A fitted model's guesses (not calculations).

Compound, Symmetry, System, Theory, Remark, Result
Zn25.5Ge16.3O58.2 glass, -, -, ML-r2SCAN meta-GGA, a learned potential made the glass, total dielectric constant (electronic + ionic) 11
"In0.375Ga0.625As0.5625Sb0.4375/InAs0.8125P0.1875 heterostructure, pseudomorphic on InP(001)", -, -, ML-HSE06 + spin-orbit coupling, this method failed a lab check, Ev(In0.375Ga0.625As0.5625Sb0.4375) - Ev(InAs0.8125P0.1875) 0.4 eV
ZnAs2, "P43212, no. 96", "substitutional Si on the As site, in the growth limit that most favours this defect", ML-r²SCAN with HSE06 band edges, further charges may be stable, E_form (EF at midgap) 1.1 eV
"CdSe/Hg0.6875Cd0.125Mg0.1875S0.0625Te0.9375 heterostructure, pseudomorphic on CdSe0.5Te0.5(001)", -, -, ML-HSE06 + spin-orbit coupling, this method failed a lab check, Ec(Hg0.6875Cd0.125Mg0.1875S0.0625Te0.9375) - Ec(CdSe) -0.1 eV
GaAlSb2, "P-4m2, no. 115", "Al_Ga + Ga_Al antisite pair, charge: 0", ML-r2SCAN meta-GGA, -, energy cost of swapping two nearby atoms 0.0 eV
GaIrO4, "Cmmm, no. 65", -, ML-r2SCAN meta-GGA, -, modulus of elasticity in shear 104 GPa
FrLiSnCl6, P312, -, ML-r²SCAN+rVV10, -, CBM effective mass 1.3 m₀
Ti3H8C9N6Cl2O8, "P-1, no. 2", H vacancy, ML-r²SCAN with HSE06 band edges, further charges may be stable, (0/-1) level relative to the valence band maximum 2.2 eV
Ag23ZnAs7TeS32, Cm, -, ML-HSE06 hybrid DFT, -, E_form -0.2 eV per atom
ML SnSe2 on a Ti(0001) electrode, -, -, ML-r²SCAN+rVV10, -, Wad (unrelaxed) 7.2 J/m^2
ReMo gate electrode on a-Al2O3, -, -, ML-r2SCAN meta-GGA, a learned potential made the glass; this method failed a lab check, effective work function 4.0 eV
Si22.2Y12.2B2.6O56.1N6.9 glass, -, -, ML-r2SCAN meta-GGA, a learned potential made the glass, total dielectric constant (electronic + ionic) 9
Al19.6Si18.1O56.1N6.2 glass, -, -, ML-r2SCAN meta-GGA, a learned potential made the glass, energy of formation -2.8 eV per atom
In4Cu3V2O14, "P-1, no. 2", -, ML-r2SCAN meta-GGA, -, modulus of elasticity in shear 45 GPa
amorphous SiO2/HfO2 with an oxide layer of 75% U and 25% Rb, -, -, ML-r2SCAN meta-GGA, a learned potential made the glass; this method failed a lab check; the HfO2 is largely crystalline, ΔVT -0.57 V
"Si(110)–HfRh3 interface, with segregated Mo", -, -, ML-r²SCAN with HSE06 band edges, this method failed a lab check, n-type Schottky barrier 0.6 eV
MgCaMo2N4, "P2/c, no. 13", -, ML-r2SCAN meta-GGA, -, CBM effective mass 0.9 m₀
Ca2AgWO6, "P1, no. 1", "Ag_W + W_Ag antisite pair, charge: 0", ML-r2SCAN meta-GGA, -, energy cost of swapping two nearby atoms 2.2 eV
La3V10GaO31, "I41/amd, no. 141", "migration of the Ga vacancy, ion charge: 3, path: the easiest", ML-HSE06 on a learned potential's paths, -, migration energy 1.8 eV
CuAl2(110)/In2Si2O7(110) interface, -, -, ML-r²SCAN+rVV10 with HSE06 band edges, this method failed a lab check, n-type Schottky barrier 0.3 eV
ScZr2N3, "C2/m, no. 12", -, ML-r2SCAN meta-GGA, -, E_form -2.1 eV per atom
"bismuth-arsenic-tellurium glass (10 at.% Bi, 23 at.% As and 67 at.% Te)", -, -, ML-HSE06 hybrid DFT, a learned potential made the glass, estimated energy gap excluding band tails 1.2 eV
CaZr(BO3)2(0001) slab, "R-3, no. 148", from the bulk band edges, ML-r2SCAN meta-GGA, -, IP 5.2 eV
ZnO(000-1)–Zr5Pb3 interface, -, -, ML-r2SCAN meta-GGA, -, specific interfacial energy -3.1 J/m^2